Output of a DFT surrogate for materials that may not exist.

[ML-r2SCAN with spin–orbit coupling] hexagonal sodium diselenide in P63/mmc, no. 194: Eg (r2SCAN+SOC) = 0.77 eV
[ML-r2SCAN] rhombohedral Tl2PaC3O12 in R-3m, no. 166: luminous transmittance of a 10 nm thick film = 96 %
[ML-r2SCAN] orthorhombic TaNb12Ga3 in Pmmm, no. 47: ρλ product along the least favorable axis = 16.5 ×10⁻¹⁶ Ω m²
[ML-r2SCAN with HSE06 band edges] TiPt3 on Ge(001) (remark: this method failed a lab check): p-type Schottky barrier height = 0.06 eV
[ML-r2SCAN] rhombohedral Hf8V9Ir4W3 in R-3m, no. 166: elastic modulus c11 = 316 GPa
[ML-r2SCAN] Ca2S2O8 in P-1: highest LO phonon frequency at Γ = 1262 cm⁻¹
[ML-r2SCAN] orthorhombic MgNb3GaNiRu in Imm2, no. 44: absorption cross section per particle volume (C_abs/V) for a small sphere immersed in water, 400 to 700 nm = 10.4 μm²/μm³
[ML-r2SCAN] CrFe10Ni2N5 in Pmmn (remark: probably metallic, and in good metals electrons carry most of the heat): κL,min = 1.55 W m-1 K-1
[ML-r2SCAN with HSE06 band edges] hexagonal Bi2Si3O9 in P63/m, no. 176, sulfur on the bismuth site (S(Bi)), in the growth regime where the defect forms most readily (remark: further charges may be stable): formation energy at the VBM for charge state 0 = 2.56 eV
[ML-r2SCAN] rhombohedral BaSn(BO3)2 in R-3c, no. 167: vibrational Helmholtz free energy at 600 K = -12 meV/atom
[ML-r2SCAN] Pd3TiS4 in P-43m: dip reflectivity R_dip = 22.8 %
[ML-r2SCAN] tetragonal Ac3Sn6N11 in P4bm, no. 100: largest piezoelectric shear constant d = 8.3 pC/N
[ML-r2SCAN] LaBO3 in Cmcm: estimated volumetric deformation potential of the energy gap = -5.79 eV
[ML-r2SCAN+rVV10 shifted to the HSE06 gap] C20H30N8O8 in Pbcm: Vd = 19.5
[ML-r2SCAN+rVV10] orthorhombic KBa2AlTe4 in Pnma, no. 62: estimated minimum direct band gap with spin-orbit coupling = 2.03 eV
[ML-r2SCAN] cubic LuAuZn2 in Fm-3m, no. 225: real permittivity ε′ at 633 nm = -9.7